Rough figures, taken from calculations and perturbed at random

* wurtzite AlN, Be on Al's site next to Li on Al's site: approximate HSE06 stabilization energy of the pair in Be_Al(-1) + Li_Al(0) → Be_Al–Li_Al(-1) 0.59 eV
* baddeleyite-type HfO2, Lu_Hf-Ti_Hf complex: approximate HSE06 stabilization energy of the pair in Lu_Hf(-1) + Ti_Hf(-1) → Lu_Hf–Ti_Hf(-2) 0 eV
* 4H-SiC, S substituting for C adjacent to the C_i defect: approximate HSE06 (remark: S_C–C_i(+2) is lower with its parts further apart) (+2/+1) level measured from the valence band maximum 0.89 eV
* α-Al2O3, C on Al's site next to Ti on Al's site: approximate HSE06 energy gain upon C_Al(+1) + Ti_Al(+1) → C_Al–Ti_Al(+2) 0.65 eV